Formula  Space group  Method  Electron-phonon resistivity at 300 K [uOhm cm]
intermetallic Mg₄ZnGa₂  R3̄m, #166  ML-PBEsol  17.3
intermetallic HfZrMo₄  F4̄3m, #216  ML-r2SCAN  12.1
intermetallic CaMg₇Al₅  Imm2, #44  ML-r2SCAN  13.7
Mg₃Mn₃Cu₃Ir₂Rh  P1, #1  ML-r2SCAN  38.9